# ML estimates for real and hypothetical materials (not simulated directly)

| Formula | Space group | Theory | Localised surface plasmon Q factor (−ε_1/ε_2) for 633 nm light |
|---|---|---|---|
| Hf2ZrAlNi2MoRh | P4mm | ML-r²SCAN | 0.00 |